| Compound | Space group | Functional | Bulk modulus [GPa] |
|---|---|---|---|
| monoclinic Sn2MgSbAs | C2 | ML-r2SCAN+rVV10 | 44.6 |
| orthorhombic SnMn2SiO6 | Pna21 | ML-r2SCAN+U | 131 |
| orthorhombic IrSc2Ba3O9 | Immm | ML-r2SCAN | 145 |
| orthorhombic AlPt2Tb | Pnma | ML-r2SCAN | 141 |
| monoclinic In2H7AgN6O | P21/c | ML-r2SCAN+rVV10 | 40.5 |
| orthorhombic Cr4Ti3Ge3C2 | Cmmm | ML-r2SCAN | 140 |
| orthorhombic Co2InAl12MgLa5 | Pnma | ML-r2SCAN | 72 |
| Cs6NaSiAs7S15 | P1 | ML-r2SCAN | 11.4 |